Provenance: each value below was estimated by a machine-learned model emulating the named method, and none was calculated or measured. Some random noise has been added.

According to estimated HSE06 hybrid DFT, the pair binding energy for neutral pair from neutral constituents (positive if bound) for As on O's site next to Re on Hf's site in HfO2 (Pca21) equals 2.1 eV.
Using estimated HSE06 hybrid DFT, we find that the pair binding energy (isolated defects minus complex) for neutral defects for Mg on B's site next to interstitial Ag in cubic BAs (F-43m) is 3.7 eV.
For the binding energy of the complex (energy cost of separating the pair) for neutral pair from neutral constituents of a gallium–carbon defect pair (Ga_La–C_O) in hexagonal La2O3, estimated HSE06 hybrid DFT yields about 0.7 eV.
Density functional theory with estimated HSE06 hybrid DFT puts the binding energy (neutral defects, positive = bound) for a vacancy of O next to Mn on Sc's site in cubic Sc2O3 (Ia-3) at 1.2 eV.
As for a hydrogen–phosphorus defect pair (H(As)–P(In)) in CuAu-I ordered In0.5Ga0.5As (compositionally ordered alloy), the binding energy (positive if they attract) (between neutral defects) with estimated HSE06 hybrid DFT comes out at about 1.3 eV.
In estimated HSE06 hybrid DFT, the binding energy (positive if they attract) (between neutral defects) associated with Si on O's site next to interstitial O in monoclinic HfO2 (P21/c) is about 4.9 eV.
The table lists the estimated HSE06 hybrid DFT complex binding energy (energy released on pairing) for neutral pair from neutral constituents for the copper-tellurium pair (Cu$_{Ti}$–Te$_{O}$) in rutile titanium dioxide as 3.7 eV.
For Bi on O's site next to Cl on O's site in α-Al2O3 (R-3c), we find the estimated HSE06 hybrid DFT binding energy (positive if they attract) (between neutral defects) to be 3.2 eV.
The estimated HSE06 hybrid DFT data give the complex binding energy (neutral pair from neutral constituents, energy cost of separating the pair) for a defect pair of an arsenic-on-carbon substitution and a fluorine-on-carbon substitution in 3C-SiC (F-43m) as about 1.8 eV.
The estimated HSE06 hybrid DFT functional places the binding energy (positive if they attract) (between neutral defects) for Au on Ge's site next to interstitial H in rutile GeO2 (P42/mnm) at 2.00 eV.
Modelling a nearest-neighbor Ta_{Al}–Nb_{i} pair in corundum (alumina) with estimated HSE06 hybrid DFT, one finds that the pairing energy (positive = bound) for neutral pair from neutral constituents is 2.4 eV.
Estimated HSE06 hybrid DFT puts the binding energy (energy released when two neutral defects form a neutral pair) for ML WS2 containing a vacancy on the S sublattice and substitutional P on the W site as nearest neighbours at 2.21 eV.
Turning to a vacancy of Ga next to Y on Zn's site in InGaZnO4 (P2/m, an ordered alloy), the estimated HSE06 hybrid DFT binding energy E_b (positive means attraction) for neutral defects amounts to 3.33 eV.
Within the estimated HSE06 hybrid DFT approximation, the defect-pair binding energy (all species neutral, positive for attraction) for one Ti atom adsorbed on the sheet and one S atom adsorbed on the sheet on neighbouring sites in ML MoTe2 takes the value 2.2 eV.
The binding energy of the complex (positive if bound) for neutral defects for the complex formed by a Cr interstitial defect and a Zn interstitial defect (Cr<sub>i</sub>–Zn<sub>i</sub>) in h-BN, according to estimated HSE06 hybrid DFT, is 2.4 eV.
With estimated HSE06 hybrid DFT, the E_bind for neutral defects (> 0 is attractive) for a V(N)-Ca(B) pair in hexagonal boron nitride is 6.1 eV.
